ML estimates for materials that may not exist:

ML-HSE06 run on RbTl2VCl5 (Immm, No. 71) finished: estimated smallest direct band-gap energy Eg,dir = 3.46 eV
ML-r²SCAN run on NaSm2TiSnSbO10 (P2), at 300 K finished: lattice thermal conductivity = 3.00 W/(m·K)
ML-r²SCAN+U run on RaAc2Mn2O7 (I4/mmm, No. 139) finished: reflectivity at 550 nm = 8.7 %
ML-r²SCAN+rVV10 run on PbLiBrCl2 (P21/m, No. 11) finished: mdh* = 4.1 m0